Estimates, from a fitted model

# ML-estimated band-gap energy [eV]; ML-estimated volume per atom [Å³]
Pd$_{3}$NbNaO$_{9}$ | 1.58 12.21
Pr0.9Y0.1CuS2 | 2.10 19.79
Ag$_{1.99}$Te$_{0.95}$S$_{0.05}$ | 0.20 22.8
FeTeS$_{3}$ | 1.17 21.3
As$_{0.09}$P$_{0.91}$ | 0.44 20.0
Tl$_{2}$Se$_{2.95}$S$_{0.05}$ | 1.21 28.6
GaNiMo2O8 | 2.50 12.50
Al$_{0.28}$Ga$_{0.72}$N | 3.99 11.17
Tl$_{0.7}$In$_{0.8}$Sn$_{0.3}$Se$_{2}$ | 1.65 28.8
Bi$_{2}$Cr$_{2}$P$_{3}$Br$_{2}$O$_{20}$ | 2.45 14.65
PbO$_{0.7}$Se$_{0.3}$ | 1.09 22.8
Ni$_{3}$HfO$_{5}$ | 3.40 10.21
Ga$_{2}$SiAg$_{2}$Se$_{6}$ | 2.33 23.9
MgPSe$_{4}$ | 2.20 26.1
K4.65Cr0.35TeO6 | 2.33 17.35
Si$_{0.05}$Ge$_{0.95}$ | 0.77 22.5
Ho$_{2}$SiSbIrO$_{9}$ | 2.79 12.18
RbTaPO6 (P21/c) | 4.15 15.35
MgZr$_{0.03}$Ti$_{0.97}$O$_{3}$ (#148) | 4.15 10.25
In$_{0.85}$Ga$_{0.15}$As | 0.50 27.1
AlEuS$_{3}$ | 1.79 21.2
Cs$_{2}$Sn$_{3}$Sb$_{0.4}$Se$_{1.6}$O$_{10}$ | 3.62 17.12
Y0.3Dy0.7FeO3 | 1.96 11.45
Ga$_{6}$Sr$_{9}$Cs$_{10}$Si$_{2}$P$_{18}$ | 1.50 30.3